Estimated by a model fitted to DFT

Q: What does surrogate HSE06 give for substitutional Te on the N site immediately neighbouring Ca occupying one Ga site in wurtzite GaN (P63mc)?
A: The binding energy with the Fermi level at mid-gap is 0.59 eV.

Q: What does ML-HSE06 give for Na on the Ga site next to Nb replacing a Ga atom in β-Ga2O3 (C2/m)?
A: The binding energy of the complex formed via Na_Ga(-1) + Nb_Ga(+2) → Na_Ga–Nb_Ga(+1) is 1.33 eV.

Task: estimate the ML-r2SCAN result for the 0 state of mobile interstitial Ge in SnO (P4/nmm) (tetragonal).
Answer: long-range migration barrier 0.8 eV

Task: estimate the ML-predicted HSE06 result for one Al atom in place of a host Hf atom directly beside N at an interstitial site in monoclinic HfO2 (remark: shallow levels aren't counted).
Answer: energy of the 0/-2 transition above the valence band top 3.07 eV

Task: estimate the ML-HSE06 result for a complex of a H atom at an interstitial site and an extra, interstitial Mn atom in 4H-SiC (P63mc).
Answer: binding energy (positive if they attract) (Fermi level at mid-gap) 1.42 eV

Q: What does ML-predicted HSE06 give for one Li atom in an interstitial position in the first coordination shell of substitutional Sc on the Ti site in anatase TiO2 (I41/amd)?
A: The binding energy (positive if they attract) (between neutral defects) is 2.93 eV.

Q: What does ML-predicted HSE06 give for the F_i-K_i complex in α-quartz SiO2?
A: The binding energy for F_i(0) + K_i(+1) → F_i–K_i(+1) is 0.4 eV.

Task: estimate the ML-predicted HSE06 result for an Y_Zr substitution paired with interstitial Cr in monoclinic ZrO2.
Answer: binding energy for E_F pinned at mid-gap 0.64 eV